Within ML-r²SCAN+rVV10 with HSE06 band edges, the cubic RbAu(100)/monoclinic InTaO4(010) interface is found to have a barrier height for holes going from RbAu to InTaO4 of 2.7 eV.
the orthorhombic LaCrO3(110)/cubic ZnS(110) interface was studied in ML-r²SCAN+rVV10 with HSE06 band edges, where its barrier height for holes going from LaCrO3 to ZnS equals -0.6 eV.
the half-Heusler YPtSb(110)/cubic Na2S(111) interface was studied in ML-r²SCAN+rVV10 with HSE06 band edges, where its barrier height for holes going from YPtSb to Na2S equals 3.1 eV.
the rhombohedral LaCuO2(01-12)/cubic BaTe(100) interface was studied in ML-r²SCAN+rVV10 with HSE06 band edges, where its barrier height for holes going from LaCuO2 to BaTe equals -1.2 eV.
Within ML-r²SCAN+rVV10 with HSE06 band edges, P212121 BaGeO3(001) on Pmn21 Cu3AsS4(010) is found to have a barrier height for holes going from BaGeO3 to Cu3AsS4 of -2.4 eV.
Within ML-r²SCAN+rVV10 with HSE06 band edges, the zinc-blende AlSb(110)/cubic PbSe(100) interface is found to have a barrier height for holes going from AlSb to PbSe of 0.3 eV.
Within ML-r²SCAN+rVV10 with HSE06 band edges, the cubic SiC2N4(110)/half-Heusler HoAuSn(110) interface (remark: 4f levels left out) is found to have a barrier height for holes going from SiC2N4 to HoAuSn of -2.9 eV.
Within ML-r²SCAN+rVV10 with HSE06 band edges, the cubic Si(110)/hexagonal WS2(0001) interface is found to have a barrier height for holes going from Si to WS2 of 0.0 eV.